Task: estimate the ML-r2SCAN+rVV10 with HSE06 band edges result for the rutile-structured GeO$_2$(100)/Li(110) interface.
Answer: electron barrier -0.16 eV

Task: estimate the ML-DFT (r2SCAN) result for LiSc9Nb3N7 (Amm2).
Answer: bulk modulus 146 GPa

Q: What does ML-r2SCAN+rVV10 give for a VN(100) contact to 1L MoSi$_2$N$_4$?
A: The unrelaxed work of separation is 0.44 J/m².

Q: What does ML-HSE06+SOC give for Zn0.5625Cd0.4375S/In0.0625Al0.3125Ga0.625P on GaAs(001) (remark: this method failed a lab check)?
A: The hole barrier from the first layer into the second is -0.99 eV.

Q: What does ML-r2SCAN+rVV10 give for amorphous Si$_{0.62}$Zr$_{0.38}$O$_{0.72}$N$_{0.85}$ (remark: a learned potential made the glass)?
A: The Young's modulus is 148 GPa.

Q: What does ML-DFT (LDA) give for Ti40Co3Ni6Pt9S2 (Cmmm)?
A: The formation energy is -0.65 eV per atom.

Q: What does ML-DFT (r2SCAN) give for orthorhombic BaNi$_2$ZnSe$_4$ (Pbca)?
A: The bulk modulus is 48.7 GPa.

Q: What does ML-r2SCAN+U give for monoclinic Na$_4$Mg$_2$Mn$_2$Bi$_3$AlS$_{12}$ (C2)?
A: The bulk modulus is 40.3 GPa.

Q: What does ML-DFT (r2SCAN) give for radium ruthenium fluoride (Ra₂RuF₈) (#221)?
A: The static dielectric constant is 7.8.

Task: estimate the ML-DFT (r2SCAN) result for Ba2CaO3 (C2/c) (at 300 K).
Answer: isotopically pure lattice thermal conductivity 1.91 W/(m K)

Q: What does ML-hybrid DFT (HSE06) give for cubic AcAlO$_3$ (Pm$\bar{3}$m)?
A: The estimated band gap is 5.46 eV.

Task: estimate the ML-DFT (r2SCAN) result for the W host with Tl solute at T = 500 K.
Answer: free energy of segregation to grain boundaries -1.90 eV

Q: What does ML-DFT (r2SCAN) give for a (10$\bar{1}$1)-oriented hexagonal MnNiN surface (P$\bar{6}$2m)?
A: The work function is 4.09 eV.

Q: What does ML-DFT (r2SCAN) give for tetragonal La$_2$Ni$_2$Sn$_3$BPd$_2$ (P$\bar{4}$m2)?
A: The plasma frequency is 3.94 eV.

Q: What does ML-HSE06+SOC give for the interface of In$_{0.375}$Ga$_{0.625}$As$_{0.8125}$Sb$_{0.1875}$ with Al$_{0.625}$In$_{0.375}$As, pseudomorphic on InP(001) (remark: this method failed a lab check)?
A: The electron barrier from the first layer into the second is 0.62 eV.

Q: What does ML-r2SCAN with HSE06 band edges give for hydrogen at an interstitial site in monoclinic SrMgTa$_2$N$_2$O$_4$ (Cc) (growth conditions giving the lowest defect formation energy) (remark: further charges may be stable)?
A: The formation energy with Fermi level in mid gap is 0.19 eV.

Q: What does ML-hybrid DFT (HSE06) give for trigonal Tl$_2$SiMoO$_6$ (P$\bar{3}$1c)?
A: The estimated band gap is 2.24 eV.

Q: What does ML-r2SCAN+rVV10 give for amorphous Si71B23Li6 oxide (remark: a learned potential made the glass)?
A: The formation energy is -2.86 eV/atom.

Q: What does ML-r2SCAN+U give for tetragonal Cs$_2$V$_3$PdCl$_5$F$_{13}$ (I$\bar{4}$2m)?
A: The hole mass is 10.7 m_e.

Q: What does ML-r2SCAN with HSE06 band edges give for sulfur replacing chlorine in monoclinic ErMoO$_4$Cl (C2/m) (remark: further charges may be stable; 4f levels left out)?
A: The transition level above valence band (0/-1) is 2.54 eV.

Task: estimate the ML-r2SCAN+U result for orthorhombic Sr$_4$CoYO$_8$ (Cmmm).
Answer: mean electron effective mass 7.9 electron masses

Task: estimate the ML-r2SCAN and r2SCAN+rVV10 result for Cs4Ba2Sr4InI17 (P4mm).
Answer: electronic permittivity 3.31

Q: What does ML-DFT (r2SCAN) give for tetragonal V$_2$O$_5$ (P4)?
A: The bulk modulus is 32.4 GPa.

Q: What does ML-DFT (r2SCAN) give for a neutral scandium monovacancy in monoclinic YScAl$_2$Cu$_4$ (Cm) (μ_Sc at the Sc-rich limit)?
A: The formation energy is 2.68 eV.

Task: estimate the ML-r2SCAN+rVV10 result for amorphous Al$_{0.93}$Ba$_{0.07}$O$_{1.28}$N$_{0.13}$ (remark: a learned potential made the glass).
Answer: Young's modulus 143 GPa

Q: What does ML-RPBE give for a (100)-oriented cubic Ta$_2$TcOs surface (Fm$\bar{3}$m)?
A: The adsorption energy of OH by RPBE is -1.55 eV.

Task: estimate the ML-DFT (r2SCAN) result for tetragonal HfTi$_2$Si$_2$Ge$_4$Os$_6$ (P4mm).
Answer: resistivity at 300 K 35.1 μΩ cm

Q: What does ML-HSE06+SOC give for the interface of In$_{0.1875}$Al$_{0.625}$Ga$_{0.1875}$As with Ga$_{0.625}$Al$_{0.375}$As, pseudomorphic on GaAs(110) (remark: this method failed a lab check)?
A: The electron barrier from the first layer into the second is 0.10 eV.

Task: estimate the ML-DFT (r2SCAN) result for cubic MgFeRuSi (F$\bar{4}$3m).
Answer: plasma frequency 3.95 eV

Task: estimate the ML-r2SCAN+rVV10 result for cubic Rb$_2$NbCl$_6$ (Fm$\bar{3}$m).
Answer: mean electron effective mass 2.9 electron masses

Task: estimate the ML-hybrid DFT (HSE06) result for hexagonal Ca$_2$Pb$_3$O$_8$ (P$\bar{6}$2m).
Answer: electronic permittivity 4.26

Task: estimate the ML-DFT (r2SCAN) result for Ni3CoSb8 (P-3m1).
Answer: bulk modulus 93 GPa